HoScZn in #189; ML-r2SCAN; interband ε<sub>2</sub> at 0.75 eV: 46.8
SrAl<sub>3</sub>Si in #107; ML-r2SCAN; interband ε<sub>2</sub> at 0.75 eV: 26.4
Mn3Ni2WO12 in P-31m; ML-r²SCAN+U; interband ε<sub>2</sub> at 0.75 eV: 5.4
InGa<sub>4</sub>FeAu<sub>10</sub> in #139; ML-r2SCAN; interband ε<sub>2</sub> at 0.75 eV: 82
ordered Sc<sub>2</sub>AsS<sub>0.25</sub>Se<sub>0.75</sub> in #166; ML-r2SCAN; interband ε<sub>2</sub> at 0.75 eV: 3.44
HfNb<sub>5</sub>N<sub>6</sub> in #12; ML-r2SCAN; interband ε<sub>2</sub> at 0.75 eV: 62
Ca<sub>3</sub>Pt<sub>4</sub>Al<sub>7</sub> in #71; ML-r2SCAN; interband ε<sub>2</sub> at 0.75 eV: 60
Ni<sub>2</sub>RhCr<sub>3</sub> in #164; ML-r2SCAN; interband ε<sub>2</sub> at 0.75 eV: 67